Surrogate-model predictions

film of SiO2(01-11) [P3221] on ZrCoBi(110) [F-43m] / ML-estimated r²SCAN+rVV10 / W_sep 1.69 J m⁻²
film of Cu2SiSe3(010) [Cc] on LuNiSb(110) [F-43m] / ML-estimated r²SCAN+rVV10 / W_sep 1.57 J m⁻²